Estimates from a network trained on simulations for possibly hypothetical materials (not simulated directly)

1. GePS (No. 52), at 300 K: ML-r2SCAN+rVV10 isotopically pure lattice thermal conductivity 8.1 W/(m K)
2. NbP2O7 (Pca21), temperature: 300: ML-r²SCAN mean lattice thermal conductivity with one isotope of each element at 300 K by the Boltzmann equation in r2SCAN 2.05 W/(m K)
3. SrAg2ZnF8 (P-1), at 300 K: ML-r²SCAN isotopically pure lattice thermal conductivity 1.41 W/(m K)
4. Zn2GeZrN4 (No. 15): ML-r²SCAN mean lattice thermal conductivity with one isotope of each element at 300 K by the Boltzmann equation in r2SCAN 8.7 W/(m K)